CeBi3Ag3Se8 [P-1] by ML-r2SCAN meta-GGA => mean sound speed 1.69 km/s
GaFe3B2 [P6/mmm] by ML-r2SCAN meta-GGA => largest atomic moment 2.04 μB
P-6m2 TaN(11-20) on P-3m1 Sb2Te(0001) by ML-r²SCAN+rVV10 => contact potential 0.25 eV
Ca30Al4Zn3In6Bi2 [Amm2] by ML-r2SCAN meta-GGA => highest plasma frequency 1.58 eV
Cr3Mg2O8 [P6_3mc] by ML-r²SCAN+U and HSE06 => largest longitudinal g 35 mV m/N
SrSGa [P213] by ML-r2SCAN meta-GGA => reflectance (633 nm) 31.8 %
Ca28Zr6In7Au7N12 [Cmcm] by ML-r2SCAN meta-GGA => width of hyperbolic range 0.124 eV
BiNi6O [Amm2] by ML-r2SCAN meta-GGA => interband ε2 (0.5 eV) 74
SiTa4As8 [F-43m] by ML-r²SCAN+rVV10 => density 8.91 g/cm³
Ga2Au8Ni [P3m1] by ML-r2SCAN meta-GGA => formation energy with spin-orbit coupling -0.04 eV/atom
AlIn2H16C16N9 [I-4m2] by ML-r²SCAN with spin–orbit coupling => valence spin splitting 0.01 meV
Sn4La5Ca3Ge39 [Fm-3m] by ML-r2SCAN meta-GGA => permittivity at 633 nm (ε1) -0.2
Nb4InBi [I4mm] by ML-r²SCAN+rVV10 => absorption of a small sphere in water (700 to 1350 nm) 4.20 μm²/μm³
OsFr2Br6 [P-3m1] by ML-r2SCAN meta-GGA => distance to the next conduction band of its spin 0.00 eV
InCa3P3 [Pnma] by ML-r2SCAN meta-GGA => zero point energy 35.1 meV/atom
Ti-terminated 211 MAX-type Ti2SC (0001) with a K (110) overlayer by ML-r²SCAN+rVV10 => spacing 3.23 Å
InCd6Sr2 [Cmcm] by ML-r2SCAN meta-GGA => universal anisotropy index 1.07
GeAsSe [Pnna], B_i by ML-r²SCAN+rVV10, against HSE06's band edges => defect's deepest level, from the nearer band edge 1.00 eV
Ta2Ga4O11 [P-1] by ML-r2SCAN meta-GGA => vibrational free energy (50 K) 71.8 meV/atom
Li11N4H [P6_3mc] by ML-r2SCAN meta-GGA => largest longitudinal g 32 mV m/N
ZrSi2SeO5 [P1] by ML-r2SCAN meta-GGA => gap slope with pressure 10 meV/GPa
RbHoP4O12 [C2/c] by ML-r2SCAN meta-GGA => electronic polarisability 20.5 Å³ per formula unit
Sn4TiO10 [P-1] by ML-DD-r²SCANH with spin-orbit coupling => excess of the least direct gap over the band gap by DD-r2SCANH 0.004 eV
Au2Pd4ZnGa3 [P-4m2] by ML-r2SCAN meta-GGA => mean interband ε2 from 800 to 2500 nm 30.4
germanium carbide [P3m1] by ML-HSE06 hybrid DFT => estimated band gap with spin-orbit coupling 2.42 eV
Mg9Sr2Ca [R-3m] by ML-r2SCAN meta-GGA => elastic constant (C11) 56 GPa
AlNiLaN [P4/nmm] by ML-r2SCAN meta-GGA => lead of parallel spins over the best other order 0 meV per magnetic atom
Ru7LaN8 [Cm] by ML-r2SCAN meta-GGA => Debye temperature 488 K
Ni2Pd5Au5 [C2/m] by ML-r2SCAN meta-GGA => magnetisation 0.153 T
Ba2Sr12Zr5Rh6O33 [P21/c] by ML-r²SCAN+U shifted to the HSE06 gap => birefringence at long wavelengths 0.037
NiGa5In2Zn6Y2 [P6_3/mmc] by ML-r2SCAN meta-GGA => states at the Fermi level 0.281 per eV per atom
Cu2Sn6Se15N2 [Im-3m] by ML-r²SCAN+rVV10 => cohesive energy with spin-orbit coupling 3.24 eV/atom